Learned estimates of DFT results for materials that may not exist.

1. KH2PO4 [#4]: ML-DFT-r2SCAN reflectance below the gap 0.0392
2. La5Y10FeO24 [#71]: ML-r²SCAN and HSE06 reflectance below the gap 0.103